Estimates for ideal, clean interfaces

When Pm-3m TaIr3(100) on F-43m ZnTe(100) is calculated with ML-r2SCAN+rVV10 (remark: this method failed a lab check: work of separation), the work of separation is 2.58 J/m².
We ran ML-r2SCAN+rVV10 on cubic HfN(100)/tetragonal ZrSiSe(001) and found that its work of separation is 1.32 J/m².
When the interface between Sn(100) and rhombohedral trifluoride-structured AlF3(10−10) is calculated with ML-r2SCAN+rVV10 (remark: this method failed a lab check: a work of adhesion's change between two substrates), the work of separation is 0.22 J/m².
When cubic MgPd(100)/hexagonal Tc(0001) is calculated with ML-r2SCAN+rVV10, the work of separation is 3.5 J/m².
We ran ML-r2SCAN+rVV10 on Pm-3m AuZn(110) on I-4 Ni3P(110) and found that its work of separation is 2.39 J/m².
We ran ML-r2SCAN+rVV10 on orthorhombic Ru2Si(010)/hexagonal Hf(10-10) and found that its work of separation is 4.6 J/m².
When hexagonal Zr5Al3C(10-10)/cubic CoCr2O4(110) is calculated with ML-r2SCAN+rVV10 (remark: this method failed a lab check: work of separation), the work of separation is 3.27 J/m².
We ran ML-r2SCAN+rVV10 on the interface between Pb(001) and antifluorite-structured Li2O(111) (remark: this method failed a lab check: a work of adhesion's change between two substrates) and found that its work of separation is 0.34 J/m².
When hexagonal Pt2B(10-10)/SiO2(101) [P4_12_12] is calculated with ML-r2SCAN+rVV10 (remark: this method failed a lab check: work of separation), the work of separation is 2.31 J/m².
When hexagonal NbB2(10-11)/cubic SrTe(100) is calculated with ML-r2SCAN+rVV10 (remark: this method failed a lab check: work of separation), the work of separation is 0.83 J/m².
When P6/mmm NbB2(10-11) on Fm-3m LaBi(100) is calculated with ML-r2SCAN+rVV10, the work of separation is 1.54 J/m².
We ran ML-r2SCAN+rVV10 on hexagonal MnAs(10-10)/orthorhombic RbO(011) (remark: this method failed a lab check: work of separation) and found that its work of separation is 0.31 J/m².